Values estimated by a neural network for possibly hypothetical materials:

ML-r2SCAN meta-GGA run on Zn6InGa8 in R-3 finished: SOC-corrected cohesive energy = 2.13 eV/atom
ML-r2SCAN meta-GGA run on Tb2MgGe2 in P4/mbm finished: VLT (10 nm film) = 22.5 %
ML-r2SCAN+rVV10 run on cubic LaB6(111) with a hexagonal Hf2S(0001) overlayer finished: contact potential difference Φ(Hf2S) − Φ(LaB6) = 0.63 eV
ML-r2SCAN meta-GGA run on AlRhO2 in P63/mmc finished: total density of states (TDOS) at EF = 0.229 per eV per atom